Estimates, from a fitted model

Columns: ML-estimated formation energy [eV/atom]; ML-estimated Youngs modulus [GPa]
Ba<sub>2</sub>La<sub>4</sub>O<sub>5</sub> = -2.90 70
PbTi<sub>4</sub>Pd<sub>3</sub>O<sub>12</sub> = -2.25 214
CuH8SO8 = -1.15 42.8
KNdGd<sub>3</sub>F<sub>13</sub> = -4.24 93
Dy<sub>4</sub>NiAu = -0.49 64
SbBr = -0.40 20.5
MnPd<sub>2</sub>Pb = -0.41 70
AgYH<sub>4</sub> = -0.34 82
BaEu<sub>6</sub>Si<sub>3</sub>B<sub>6</sub>Ag<sub>2</sub>O<sub>26</sub> (P6mm) = -2.99 154
AlBrO = -2.54 66
IrNi = 0.02 339
CsO3 = -0.68 16.8
CuSi = -0.04 157
Rb<sub>4</sub>ZnF<sub>6</sub> = -2.90 37.6
HfPt<sub>2</sub> = -1.07 195
ReBr<sub>4</sub> = -0.47 19.9